Estimates, from a fitted model

Columns: ML-estimated Poisson ratio; ML-estimated highest zone-centre phonon frequency [cm-1]; ML-estimated compression modulus [GPa]; ML-estimated Debye characteristic temperature [K]
ZrCo0.0384C0.9216, 0.19, 560, 217, 675
Ti6V4N3O7 (Fm-3m), 0.27, 620, 209, 599
Zr0.04Ti0.96B2, 0.11, 880, 250, 1182
Cs10Ga3F19, 0.31, 480, 28.0, 194
Hf0.3Li0.7TeH12N4, 0.29, 3300, 14.6, 272
Si3As4, 0.23, 450, 52, 322
Ti3GeSi2 (P6_3/mmc), 0.23, 460, 139, 586
Ni6W6N, 0.29, 480, 335, 413
SrV3BiO6, 0.29, 710, 126, 386
Sr0.6Ba0.4Bi2O4, 0.25, 650, 32.7, 208
Ba8Ga5, 0.30, 140, 20.3, 135
In1.78Sn0.22O3, 0.33, 700, 175, 423
europium(III) iodide, 0.28, 140, 17.0, 116
Ti4MoC4N, 0.20, 750, 271, 850
Bi0.13Sb1.87Te3, 0.27, 160, 36.8, 165
Pr2Si6Mo3, 0.25, 450, 134, 390
LiCeNi4, 0.33, 370, 124, 322
Pt2Ni, 0.34, 230, 247, 297
Cu0.03Au0.97 (Fm-3m), 0.42, 150, 174, 166
Ti2N2O, 0.30, 770, 197, 628
Li2Mg, 0.31, 340, 18.4, 336
Ho2.64La0.36TaO7, 0.26, 850, 150, 425
H7C5N2Cl3, 0.29, 3100, 9.4, 250
Ba0.45Sr0.55SnO3, 0.25, 760, 166, 518